hexagonal YSi2 (10-11)/tetragonal SnO2 (110) contact
functional: ML-r²SCAN+rVV10 with HSE06 band edges
remark: this method failed a lab check
n-type Schottky barrier: -0.4 eV